Surrogate-model predictions for known or invented materials (not simulated directly)

## tungsten(VI) dichloride dioxide [Pmc21, #26], S-on-O substitution (S_{O})
ML-hybrid DFT (HSE06) results
remark: further charges may be stable
transition level above valence band (+1/0): 1.3 eV